Estimates, from a fitted model

# ML-estimated thermal conductivity λ [W m⁻¹ K⁻¹]; ML-estimated highest phonon frequency [cm⁻¹]; ML-estimated Debye temperature [K]; ML-estimated modulus of compression [GPa]; ML-estimated average volume per atom [Å³]
Y2MgGe2 | 13.3 268 380 76 22.3
GaNd5S9 | 1.25 358 290 78 22.8
Hf0.96Zr0.04O2 | 6.5 769 480 196 11.41
Zn0.84Be0.16Se | 4.67 468 290 69 21.7
K2HClO | 1.48 2112 250 20.2 20.9
Hg0.919In0.0294Al0.0196S | 0.74 364 150 47.3 24.5
CdH4SO5 | 1.28 2959 310 33.0 10.35
HfPdGe | 4.61 242 340 167 16.68
EuH3 | 4.91 1495 330 39.5 11.55
BaSe0.9S0.1 | 3.05 160 210 41.9 35.3
NaAg4As2 | 9.0 205 170 51 20.0
InBN2 | 16.5 1210 580 192 10.42
Al1.5Ga0.5Te3 | 1.41 375 200 29.6 31.3
CdGeN2 | 21.0 809 460 164 13.06
Co3Sn1.26In0.74S2 (space group R-3m) | 2.52 407 350 108 15.75
CaMg5As4 | 3.90 292 360 50 22.8
Zn0.8Be0.2SiAs2 | 11.5 499 370 77 20.9
LaCl2 | 3.23 242 220 36.0 28.2
SmCo4Al12 | 15.6 412 540 116 15.21
KNdTi2O6 (space group Pm-3m) | 3.40 769 560 168 12.01
Na8GeS6 | 1.60 369 300 29.8 22.4
LiGdSi | 3.42 357 350 59 20.5
Ga0.85Al0.15AgTe2 | 1.10 286 180 41.8 29.6
AgCo1.1Sn0.9S4 | 1.24 368 270 75 19.48